Estimates for ideal, clean interfaces

| Compound | Functional | Work of separation (WoS) [J/m^2] |
|---|---|---|
| RbF (100)/cubic LaAlO3 (110) stack | ML-estimated r2SCAN+rVV10 | 0.5 |